Estimates, from a fitted model

Columns: ML-estimated band gap [eV]; ML-estimated average volume per atom [Å³]; ML-estimated electronic dielectric constant
Fe₂Te₃O₈ is 2.68, 14.77, 4.24
Ni0.9Co0.1S is 0.48, 14.25, 11.9
K₆Nd₂Bi₃I₁₂Br₉ is 2.10, 40.0, 4.39
CsCeMgSe3 is 2.52, 32.6, 4.03
AgAsSe₁.₉₈S₀.₀₂ is 1.25, 22.1, 26.2
MgCl₁.₈₄I₀.₁₆ is 6.78, 23.7, 2.95
KScS₁.₈Se₀.₂ is 2.89, 23.1, 5.2
TiCo₀.₈₃Ni₀.₁₇O₃ [R3̄, rhombohedral] is 2.19, 10.31, 5.2
Sr4Mg3Nb2Mo2O18 is 3.19, 13.18, 3.84
Dy4Ag2Se4S3 is 1.88, 24.3, 6.8
Eu₂Cu₀.₉₆Ag₀.₀₄Se₃ is 1.48, 24.4, 9.1
Zn0.58Cd0.42Se is 2.16, 24.9, 6.1
Ca2MgNbO6 is 3.93, 11.74, 3.99
Al₀.₆In₀.₄N is 3.23, 12.16, 4.86
GaSCl is 3.87, 24.8, 4.01
Mn₀.₈₆Zn₀.₁₄GeN₂ is 2.69, 12.11, 5.5
Na₂CdSnSe₂S₂ is 2.29, 27.4, 4.61
Cs₂NdCa₂S₇ is 2.74, 28.4, 4.53
Tl₂ZnSnO₄ is 2.62, 16.75, 4.88
SrCuFeS₃ is 0.91, 20.8, 7.5
Sr₃N₀.₉₂O₀.₀₆Sb₀.₉₉Bi₀.₀₁ is 1.12, 27.7, 8.1
Al₆Zn₃SnTeSe₁₆ is 2.21, 25.6, 5.9
Cu₀.₁₈Fe₀.₈₂O [C2/c, monoclinic] is 1.49, 10.39, 6.9
BaP3 is 1.35, 24.8, 8.6